According to ML-r2SCAN+rVV10, the CaNaAs(20-21) surface (#189) (from the bulk band edges) has an ionisation energy of 3.28 eV.

According to ML-HSE06, the IrCu2O4(1 3 0) surface (#70) (from the bulk band edges) has an ionisation energy of 6.20 eV.